A machine-learned model estimated all of the following values to approximate the stated functional; they are not calculations or measurements. Some random noise has been added.

The pairwise binding energy obtained with ML-estimated HSE06 for a single Co adatom and the W-on-Mo substitution side by side in monolayer MoSe2 (remark: all defects neutral) is 1.2 eV.
The ML-estimated r2SCAN interfacial work of separation for the TiN(001)/Zr-ended ZrB2(0001) (aluminium diboride structure) junction incorporating N impurities at 8.7e14 cm⁻² (remark: not checked against measurements) is 0.75 J/m2.
[ML-estimated HSE06] The binding energy (separated minus paired, all defects neutral) for As substituting for S with the V_S defect as its nearest neighbour in bulk 2H-WS2 is 0.6 eV.
Our ML-estimated r2SCAN estimate of the bulk-to-interface segregation energy for the C-on-Si substitution at the interface of CaGe2 on Si(111) (remark: an idealized interface) is -0.39 eV.
Using ML-estimated HSE06, we find that the pair binding energy (neutral charge states, negative if unbound) for a complex of a substitutional La atom and the Zr_Si substitutional defect at nearest-neighbour separation in Si (Fd-3m) is 2.92 eV.
The ML-estimated HSE06 functional places the pair binding energy (neutral charge states, negative if unbound) for Cl at a site normally held by Te paired with N at a site normally held by Te at nearest-neighbour distance in zinc-blende ZnTe at 2.4 eV.
Evaluating the neutral-pair binding energy (positive when the pair is more stable than its separate neutral parts) for substitutional Be and Al on the Ge sublattice on neighbouring sites in Ge (Fd-3m) with ML-estimated HSE06 gives 0.1 eV.
Based on ML-estimated r2SCAN, the segregation energy per atom (most stable interface position minus a position inside the semiconductor) for the Sb_Si substitutional defect at the interface of Y on Si(110) (remark: an idealized interface) is estimated at about -1.51 eV.
The capture energy (drop in energy on adding one neutral interstitial to the neutral cluster) that ML-estimated HSE06 assigns to a vacancy with one In on neighbouring lattice sites in silicon after capturing interstitial Zr is about 2.68 eV.
